Surrogate-model predictions

Formula  Symmetry  System  Theory  Eb ((Al_Hf–Li_Hf)[0] from Al_Hf[0] + Li_Hf[0], > 0 is attractive) [eV]
monoclinic hafnium(IV) oxide  P2₁/c  Al_Hf-Li_Hf pair  ML-estimated HSE06  1.38